Output of a DFT surrogate for possibly hypothetical materials (not first-principles results).

## Bi3Cu gate electrode on a-Al2O3
ML-DFT-r2SCAN results
remark: a learned potential made the glass; this method failed a lab check
Φ_m,eff: 4.36 eV

## Pt3Sc on amorphous ZrO2
ML-DFT-r2SCAN results
remark: a learned potential made the glass; this method failed a lab check
Φ_m,eff: 4.48 eV

## AuBa3 gate electrode on a-ZrO2
ML-DFT-r2SCAN results
remark: a learned potential made the glass; this method failed a lab check
Φ_m,eff: 3.55 eV

## crystalline HfNbN2 gate electrode on a-ZrO2
ML-DFT-r2SCAN results
remark: a learned potential made the glass; this method failed a lab check
Φ_m,eff: 3.82 eV

## MoZr gate electrode on a-ZrO2
ML-DFT-r2SCAN results
remark: a learned potential made the glass; this method failed a lab check
Φ_m,eff: 3.76 eV

## Cd3Bi on amorphous HfO2 with 2 O/nm² between them
ML-DFT-r2SCAN results
remark: a learned potential made the glass; this method failed a lab check
Φ_m,eff: 4.54 eV

## largely disordered Au3Zr gate electrode on a-HfO2, with 4.5 interfacial O atoms per nm²
ML-DFT-r2SCAN results
remark: a learned potential made the glass; this method failed a lab check
Φ_m,eff: 4.58 eV

## Sc3Be gate electrode on a-ZrO2
ML-DFT-r2SCAN results
remark: a learned potential made the glass; this method failed a lab check
Φ_m,eff: 3.61 eV

## crystalline ScZr gate electrode on a-HfO2
ML-DFT-r2SCAN results
remark: a learned potential made the glass; this method failed a lab check
Φ_m,eff: 3.46 eV

## Lu gate electrode on a-HfO2, with 2 interfacial O atoms per nm²
ML-DFT-r2SCAN results
remark: a learned potential made the glass; this method failed a lab check
Φ_m,eff: 3.36 eV

## GaTi gate electrode on a-HfO2
ML-DFT-r2SCAN results
remark: a learned potential made the glass; this method failed a lab check
Φ_m,eff: 3.78 eV

## PtW gate electrode on a-HfSiO4, with 7 interfacial O atoms per nm²
ML-DFT-r2SCAN results
remark: a learned potential made the glass; this method failed a lab check
Φ_m,eff: 5.80 eV

## Cr3Tc gate electrode on a-ZrO2
ML-DFT-r2SCAN results
remark: a learned potential made the glass; this method failed a lab check
Φ_m,eff: 4.13 eV

## MgAu gate electrode on a-Al2O3
ML-DFT-r2SCAN results
remark: a learned potential made the glass; this method failed a lab check
Φ_m,eff: 3.65 eV

## Ru gate electrode on a-HfSiO4
ML-DFT-r2SCAN results
remark: a learned potential made the glass; this method failed a lab check
Φ_m,eff: 4.62 eV

## crystalline MoFeN2 gate electrode on a-ZrO2, with 4.5 interfacial O atoms per nm²
ML-DFT-r2SCAN results
remark: a learned potential made the glass; this method failed a lab check
Φ_m,eff: 5.01 eV